Surrogate-model predictions

cubic LaZn (110) on a cubic ScNiBi (110) substrate
functional: estimated r2SCAN+rVV10
remark: this method failed a lab check: work of separation
ideal work of separation (W_sep): 1.97 J/m2

wurtzite-derived Mg2PN3 (100) on an orthorhombic Si2N2O (100) substrate
functional: estimated r2SCAN+rVV10
ideal work of separation (W_sep): 0.92 J/m2

delafossite PtCoO2 (11-20) on a tetragonal YPO4 (110) substrate
functional: estimated r2SCAN+rVV10
remark: this method failed a lab check: work of separation
ideal work of separation (W_sep): 1.02 J/m2

cubic CoSi2 (111) on a L12 ScRh3 (111) substrate
functional: estimated r2SCAN+rVV10
ideal work of separation (W_sep): 4.3 J/m2

cubic LaPb3 (111) on a rhombohedral CaSnF6 (01-12) substrate
functional: estimated r2SCAN+rVV10
remark: this method failed a lab check: work of separation
ideal work of separation (W_sep): 0.59 J/m2

orthorhombic Hf3AlN (001) on a rhombohedral PtTe (0001) substrate
functional: estimated r2SCAN+rVV10
ideal work of separation (W_sep): 1.87 J/m2

fcc Pd (110) on a cubic LaRh2 (110) substrate
functional: estimated r2SCAN+rVV10
ideal work of separation (W_sep): 4.26 J/m2

cubic TiIr3 (110) on a tetragonal Ga2Te5 (101) substrate
functional: estimated r2SCAN+rVV10
remark: this method failed a lab check: work of separation
ideal work of separation (W_sep): 3.2 J/m2

monoclinic As2Se3 (010) on a δ-UO3 (110) substrate
functional: estimated r2SCAN+rVV10
ideal work of separation (W_sep): 0.37 J/m2

hexagonal VP (10-10) on a WC-type MoP (10-10) substrate
functional: estimated r2SCAN+rVV10
ideal work of separation (W_sep): 2.93 J/m2

orthorhombic Ta5B6 (010) on a trigonal Ni2In3 (0001) substrate
functional: estimated r2SCAN+rVV10
ideal work of separation (W_sep): 2.29 J/m2

rhombohedral NaLuS2 (10-14) on a monoclinic Cu2GeSe3 (010) substrate
functional: estimated r2SCAN+rVV10
ideal work of separation (W_sep): 0.59 J/m2

fcc Cu (111) on a fcc Al (111) substrate
functional: estimated r2SCAN+rVV10
ideal work of separation (W_sep): 2.98 J/m2

tetragonal Ag2BaGeS4 (100) on a tetragonal Sr4As2O (110) substrate
functional: estimated r2SCAN+rVV10
ideal work of separation (W_sep): 0.59 J/m2

α2-Ti3Al (10-10) on an α-Ga (111) substrate
functional: estimated r2SCAN+rVV10
ideal work of separation (W_sep): 3.35 J/m2

I41/amd Mo2N(101) on R3m KNO3(11-20)
functional: estimated r2SCAN+rVV10
remark: this method failed a lab check: work of separation
ideal work of separation (W_sep): 1.25 J/m2